Estimates for ideal, clean interfaces

## P63mc InN(11-20) on I-42m Cu2ZnGeSe4(101)
ML-predicted r2SCAN+rVV10 results
work of separation W_sep: 1.14 J/m^2

## P-3m1 Co2AlSi2(01-11) on R-3m HgIn(11-20)
ML-predicted r2SCAN+rVV10 results
work of separation W_sep: 1.69 J/m^2

## Cu₆Sn₅ (001)/Hf₃Te₂ (001) interface
ML-predicted r2SCAN+rVV10 results
work of separation W_sep: 0.62 J/m^2

## Hf₃Te₂ (001)/MgTiO₃ (011̄2) interface
ML-predicted r2SCAN+rVV10 results
remark: this method failed a lab check: work of separation
work of separation W_sep: 0.43 J/m^2